These calculated values have been blurred a little, so none is exact.

Within the approximate HSE approximation, the E_b for neutral pair from neutral constituents (isolated defects minus complex) for Hf on Ga's site next to Mg on Ga's site in beta-Ga2O3 (C2/m) takes the value 4.15 eV.
Evaluating the work of adhesion W_ad for rigid separation for a-ZrO2 with a largely disordered Ba3Zr metal gate, with 7 O/nm² at the interface (remark: a learned potential made the glass) with approximate r²SCAN gives 3.89 J m-2.
For Si migration by the vacancy mechanism in Al2O3 (C2/m, θ-phase, on Al's site, paired with a vacancy of Al, charge -2), the highest solute-jump saddle-point energy E_sp at the approximate r²SCAN level of theory is 2.94 eV.
Turning to Sn for Si in plane 3 (site 1, with 1 Ge and 3 Si as neighbours) at a contact of amorphous Ti0.33(Si,Ge)0.67 on Si0.5Ge0.5, sample 3, the approximate HSE06 + spin-orbit coupling segregation energy with respect to a bulk site amounts to about 0.44 eV.
In the approximate HSE description of the magnesium-magnesium pair (Mg_{Ga}–Mg_{Ga}) in cubic GaP, the E_b for neutral pair from neutral constituents (isolated defects minus complex) is about 0.04 eV.
In the case of Ru in Ni at 750 K, the ΔG_seg (bulk → GB) from approximate r²SCAN is about -0.33 eV.
For Bi in place of As at the interface of Al0.25Ga0.75As on GaAs(001) (1.56×10¹⁴ per cm²), the impurity transfer energy from bulk GaAs to bulk Al0.25Ga0.75As at the approximate r²SCAN level of theory is 0.00 eV.
This section concerns As- or P-site Se at the In0.5Ga0.5P-on-GaAs(001) interface (1.56·10¹⁴ at./cm²), whose dopant energy on the As sublattice deep inside GaAs, relative to the primary interface site in approximate r²SCAN is about 0.1 eV.
Approximate HSE puts the E_c − ε(5+/4+) for the silicon-carbon pair (Si_{In}–C_{O}) in bixbyite In2O3 (Ia-3) (remark: C_O–Si_In(+5) has rearranged away from the named sites; C_O–Si_In(+5) may not be converged; C_O–Si_In(+4) has rearranged away from the named sites) at about 0.04 eV.
